Machine-learning estimates for real and hypothetical materials (not simulated directly)

ML-r2SCAN+rVV10 run on Sr6As2Te3 (C2/m) finished: estimated band gap = 1.2 eV
ML-r2SCAN+U run on FeZr(PO4)2 (P2_1/m, #11) finished: estimated band gap = 2.9 eV
ML-r²SCAN run on YbHBr (P4/nmm, #129) finished: estimated band gap = 0.5 eV
ML-r²SCAN run on Sc3RhCuGa2Si2 (Amm2, #38) finished: estimated band gap = 0.0 eV